Estimated by a model fitted to DFT

Calculations on one K atom in an interstitial position in the first coordination shell of the O monovacancy in alpha-quartz SiO2 [P3221] with ML-estimated HSE06 (remark: shallow levels aren't counted) yield a transition level below conduction band (+1/0) of 1.73 eV.

Calculations on Sr substituting for W as a nearest neighbour of the Ta_W substitutional defect in 2H-WSe2 [P63/mmc] with surrogate HSE06 (remark: shallow levels aren't counted) yield a depth of the -2/-3 level below the CBM of 0.12 eV.

Calculations on a gallium vacancy beside a selenium atom occupying an arsenic site in zinc-blende GaAs [F-43m] with ML-estimated HSE06 (remark: shallow levels aren't counted) yield a transition level below conduction band (-1/-2) of 0.9 eV.

Calculations on nitrogen replacing an oxygen atom next to a Sn_La substitution in hexagonal La2O3 with estimated HSE06 (remark: shallow levels aren't counted) yield a depth of the +6/+5 level below the CBM of 4.29 eV.

Calculations on the O vacancy as a nearest neighbour of a single Fe interstitial in cuprite Cu2O with surrogate HSE06 (remark: shallow levels aren't counted) yield a +2/+1 level below the conduction band minimum of 1.37 eV.

Calculations on an oxygen vacancy paired with a copper interstitial in monoclinic ZrO2 with surrogate HSE06 (remark: shallow levels aren't counted) yield an energy of the 0/-1 transition below the conduction band bottom of 0.42 eV.

Calculations on the Na-on-Zn substitution adjacent to substitutional C on the O site in B4 ZnO with ML-HSE06 (remark: shallow levels aren't counted) yield a +5/+4 transition level relative to the CBM (downward) of 2.09 eV.

Calculations on the Ca_C substitutional defect in the first coordination shell of Sr occupying one Si site in 4H-SiC with ML-HSE06 (remark: shallow levels aren't counted) yield a E_C − ε(+1/0) of 2.12 eV.

Calculations on Ge on Si's site next to In on Si's site in HfSiO4 [I41/amd] with surrogate HSE06 (remark: shallow levels aren't counted) yield a ε(-1/-3) measured down from the conduction band edge of 1.15 eV.

With ML-predicted HSE06, we obtain for a vanadium interstitial defect next to a single vacancy in Si (remark: shallow levels aren't counted) a (0/-1) thermodynamic transition level below the conduction band edge of 0.38 eV.

Calculations on the Mg interstitial adjacent to the B_Mg substitutional defect in MgO [Fm-3m] with ML-HSE06 (remark: shallow levels aren't counted) yield a +1/0 thermodynamic level below the CBM of 1 eV.

Calculations on one Se atom in place of a host O atom adjacent to Re at a site normally held by Hf in Hf0.5Zr0.5O2 in hafnia's polar orthorhombic form, with Hf and Zr in alternate (001) planes with surrogate HSE06 (remark: shallow levels aren't counted) yield a CBM-referenced depth of ε(+1/0) of 1.9 eV.